Surrogate-model predictions

Crystal & Symmetry & Case & Functional & Result \\
\hline
hexagonal La$_{2}$O$_{3}$ & - & niobium–zirconium complex ($\mathrm{Nb_{La}}$–$\mathrm{Zr_{La}}$) & estimated HSE06 hybrid DFT & binding energy (positive if they attract) (Nb_La(+2) + Zr_La(+1) → Nb_La–Zr_La(+3)) 0.28 eV \\
baddeleyite (ZrO$_{2}$) & - & vacancy–beryllium complex ($\mathrm{Vac_{Zr}}$–$\mathrm{Be_{i}}$) & estimated HSE06 hybrid DFT & binding energy (positive if they attract) (v_Zr(-2) + Be_i(+2) → v_Zr–Be_i(0)) 3.13 eV \\
diamond-cubic Ge & Fd$\bar{3}$m, no. 227 & tin–tantalum complex ($\mathrm{Sn_{Ge}}$–$\mathrm{Ta_{Ge}}$) & surrogate HSE06 hybrid DFT & binding energy (positive if they attract) (Sn_Ge(0) + Ta_Ge(+1) → Sn_Ge–Ta_Ge(+1)) 0.06 eV \\
rutile TiO2 & P42/mnm & Al on Ti's site next to P on Ti's site & surrogate HSE06 hybrid DFT & binding energy (positive if they attract) (between neutral defects) 2.93 eV \\
monoclinic HfO$_{2}$ & - & boron–oxygen complex ($\mathrm{B_{Hf}}$–$\mathrm{O_{i}}$) & estimated HSE06 hybrid DFT & binding energy (positive if they attract) (Fermi level at the host's own trapped hole's level) 0.8 eV \\
4H-SiC & - & boron–copper complex ($\mathrm{B_{C}}$–$\mathrm{Cu_{i}}$) & ML-HSE06 hybrid DFT & binding energy (positive if they attract) (B_C(0) + Cu_i(+1) → B_C–Cu_i(+1)) 0.86 eV \\
low quartz (SiO$_{2}$) & - & copper–fluorine complex ($\mathrm{Cu_{Si}}$–$\mathrm{F_{O}}$) & estimated HSE06 hybrid DFT & binding energy (positive if they attract) (Cu_Si(0) + F_O(+1) → Cu_Si–F_O(+1)) 1.8 eV \\
beta-Ga$_{2}$O$_{3}$ & - & iron–manganese complex ($\mathrm{Fe_{Ga}}$–$\mathrm{Mn_{Ga}}$) & surrogate HSE06 hybrid DFT & binding energy (positive if they attract) (Fermi level at mid-gap) 0.09 eV \\
wurtzite AlN & P63mc & Sc on Al's site next to Si on N's site & ML-estimated HSE06 hybrid DFT & binding energy (positive if they attract) (Fermi level at mid-gap) 0.04 eV \\
MgO & Fm$\bar{3}$m, no. 225 & phosphorus–carbon complex ($\mathrm{P_{O}}$–$\mathrm{C_{i}}$) & ML-estimated HSE06 hybrid DFT & binding energy (positive if they attract) (P_O(+1) + C_i(+2) → P_O–C_i(+3)) 2.5 eV \\
cubic Y2O3 & Ia-3 & Si on O's site next to interstitial Cu & ML-predicted HSE06 hybrid DFT & binding energy (positive if they attract) (Si_O(+4) + Cu_i(+1) → Si_O–Cu_i(+5)) -0.21 eV \\
ZB InP & - & hydrogen–nitrogen complex ($\mathrm{H_{i}}$–$\mathrm{N_{i}}$) & estimated HSE06 hybrid DFT & binding energy (positive if they attract) (H_i(+1) + N_i(-1) → H_i–N_i(0)) 1.89 eV \\